Estimates, from a fitted model

# ML-estimated formation enthalpy per atom [eV/atom]; ML-estimated Debye temperature θ_D [K]; ML-estimated melting point [K]; ML-estimated average atomic volume [Å^3]; ML-estimated thermal conductivity [W/m·K]
Zn6TbV6BO24: -2.36 430 1300 12.86 2.1
PrSmAg2Sn2: -0.64 260 1500 24.6 1.6
Ce7Ir3: -0.62 150 1200 27.3 1.2
Ag1.3Cu0.5Se: -0.16 160 1000 19.71 0.29
AgErK2Cl6 (Fm-3m): -2.11 180 850 28.3 0.59
Pt5Si2: -0.61 260 1500 14.53 13
K2O5: -0.82 250 610 17.35 1.3
Re2Ba5O10: -2.64 310 1800 16.02 1.8
Ta5Ge3: -0.40 350 2400 16.50 10
Mo6Hf: -0.07 390 2500 16.24 75
P2O (Pa-3): -0.81 300 680 19.81 10
AgK3S2: -1.10 190 1000 31.6 1.5
Ni15Ge4 (I-43d): -0.25 390 1400 11.30 18
HoS3: -1.54 260 1400 20.7 3.3
Pt6ErGe6: -0.60 230 1400 16.72 8
NiAl2H8: -0.02 530 630 9.12 10
CI3: 0.33 110 360 36.1 1.4
AgH3SO5: -1.11 240 520 11.02 0.9
Na5CsSe3 (P42/mnm): -1.25 220 1100 28.9 1.5
Pt2CoAl3Tb2: -0.95 290 1700 18.00 15
MoNaO2 (R-3m): -1.99 550 1800 10.55 17
Cu3RbSe2: -0.54 200 1100 21.0 0.65
Cd6Ti15LaO9: -1.66 400 1800 14.11 2.3
tantalum trioxide (R-3): -2.90 400 2000 12.27 6.0